Surrogate-model predictions for possibly hypothetical materials (not simulated directly).

ML-DFT (r2SCAN) run on Au3In4Pt2 (space group C2/m) finished: interband part of Im ε(ω) at a photon energy of 2 eV = 14.9
ML-DFT (r2SCAN) run on AlMnSi2 (space group P2_1/c) finished: longitudinal acoustic velocity = 8.16 km/s
ML-r2SCAN+rVV10 with HSE06 band edges run on Fm-3m NaI(100) on Pnma BaCO3(100) finished: barrier height for electrons going from BaCO3 to NaI = -0.48 eV
ML-r2SCAN+rVV10 run on KLa2CuSe4 (space group Cmcm) finished: energy separation to the next conduction band = 0.00 eV
ML-DFT (r2SCAN) run on CrPt3Zn2(1 0 3) (space group P4/mmm) finished: azimuthally averaged tensile surface stress = 2.70 N/m
ML-r2SCAN+rVV10 run on InSe2Sn (space group C2/m) finished: Young modulus = 42.3 GPa
ML-r2SCAN+rVV10 run on P-4m2 InGaAs2(100) [zincblende (110)] on P6322 CaTa4O11(11-22) finished: minimum interfacial distance = 1.96 Å
ML-DFT (r2SCAN) run on As4LaS4Th3 (space group Immm) finished: elastic constant C13 = 59 GPa
ML-DFT (r2SCAN) run on Cr12GeSbCN (space group R-3) finished: bulk modulus divided by modulus of rigidity = 1.136
ML-r2SCAN + SOC run on CsMgSb (space group P4/nmm) finished: energy separation of the spin-split conduction bands = 0.0 meV
ML-r2SCAN+rVV10, against HSE06's band edges run on AgAlHg2Te4 (space group I-42m), Ga on the Al site finished: depth of the defect's deepest level from the nearer band edge = 0.163 eV
ML-DFT (r2SCAN) run on ErFPt (space group P-62m) finished: transverse contraction ratio = 0.354
ML-DFT (r2SCAN) run on CdK2O8W2 (space group P-1) finished: hole DOS mass m_dh = 8.9 m_e
ML-r2SCAN+U run on Cs2CdO2 (space group I4/mmm) finished: Young modulus = 23.5 GPa
ML-DFT (r2SCAN) run on Au6Pd3Rh3Se16 (space group P321) finished: Im(ε) at 633 nm = 17.1
ML-DFT (r2SCAN) run on CuMn2O16S4 (space group P-1) finished: v_m = 3.22 km/s
ML-r2SCAN+rVV10 run on Bi10In2Y13Zr3 (space group R-3m) finished: Young modulus = 93 GPa
ML-DFT (r2SCAN) run on Al4O9Y2 (space group P-3) finished: estimated direct band gap = 5.28 eV
ML-DFT (r2SCAN) run on cobaltic fluoride (space group Pnma) finished: dE_g/dP = 8 meV/GPa
ML-DFT (r2SCAN) run on Br2FI9Th3 (space group Pnma) finished: estimated direct band gap with SOC = 2.03 eV
ML-DFT (r2SCAN) run on AsNiPd5 (space group P4/mmm) finished: DOS(E_F) = 0.417 per eV per atom
ML-DFT (r2SCAN) run on Pd5Fe6Sn (space group Immm) finished: cohesive energy = 4.42 eV atom⁻¹
ML-r2SCAN+rVV10 and r2SCAN run on BrSe (space group I4_1/amd) finished: infrared intensity I_IR of the strongest IR-active phonon = 114 km/mol
ML-DFT (r2SCAN) run on Co2PtV (space group Pmmn) (remark: probably metallic, and in good metals electrons carry most of the heat) finished: κ_ph,min = 1.14 W/(m·K)
ML-DFT (r2SCAN) run on nickel cyanamide(11-20) (space group P6_3/mmc) finished: estimated electronic band gap of the surface = 1.09 eV
ML-DFT (r2SCAN) run on Rb2CeMoN4 (space group I-4) finished: electron effective mass for density of states calculations = 8.6 m_e
ML-r2SCAN+rVV10 run on sodium manganate(VII) (space group Pnma) finished: cohesive energy = 4.19 eV atom⁻¹
ML-DFT (r2SCAN) run on Ge2Rh (space group Cmce) finished: bulk modulus of elasticity = 144 GPa
ML-DFT (r2SCAN) run on Ge2Pd4Zr3 (space group P-62m) finished: speed of sound (transverse waves) = 2.63 km/s
ML-DFT (r2SCAN) run on Cs3FrGe4K4O12 (space group C2/c) finished: r2SCAN band gap without spin-orbit coupling = 3.91 eV
ML-DFT (r2SCAN) run on Au2S2Se2SiZn (space group C2) finished: total integrated IR intensity = 2008 km/mol
ML-r2SCAN shifted to the HSE06 gap + SOC run on F4Na2Pb (space group Pbam) finished: refractive index n (λ → ∞) = 1.597